Within ML-r2SCAN+rVV10 with HSE06 band edges, a CoSi2(110) contact to ML BiOI (remark: this method failed a lab check) is found to have a Schottky barrier height for electrons of -0.26 eV.
Within ML-r2SCAN+U, tetragonal bismuth chromium hafnium oxide (BiCrHfO6) (P4_2nm) (at 300 K) is found to have a κ_lat without phonon-isotope scattering of 12.4 W/(m K).
monoclinic rubidium actinium neptunium selenide (Rb2AcNpSe4) (P2/m) was studied in ML-r2SCAN+rVV10, where its effective mass of a hole (m*h) equals 1.23 m_0.
orthorhombic barium gallium oxide (Ba5Ga6O14) (Cmc2_1) was studied in ML-r²SCAN, where its κL (avg., isotopically pure, 300 K, r2SCAN-BTE) equals 1.82 W/(m K).